# Output of a DFT surrogate for materials that may not exist (not simulated directly)

Calculations on W₄O₅(PO₄)₄ in P1, no. 1 with ML-r2SCAN+U and HSE06 yield a static dielectric constant ε_0 of 10.6.